Estimated by a model fitted to DFT

sapphire (Al2O3), Ga_Al-Mo_Al associate | ML-predicted HSE06 | binding energy (positive if they attract) (Ga_Al(0) + Mo_Al(0) → Ga_Al–Mo_Al(0)): 0.02 eV